Machine-learning estimates, not calculations

Crystal; Theory; Remark; Interface separation energy [J/m2]
HfW₂(110)/Gd₂Sn₂O₇(110) interface; ML-predicted r2SCAN+rVV10; this method failed a lab check: work of separation; 2.7
FeNi(100)/MoGe₂(001) interface; ML-predicted r2SCAN+rVV10; -; 3.65
MgH₂(100)/BaMg₂As₂(10-11) interface; ML-predicted r2SCAN+rVV10; -; 0.51
Au(100)/Pd₅B₂(201) interface; ML-predicted r2SCAN+rVV10; -; 2.86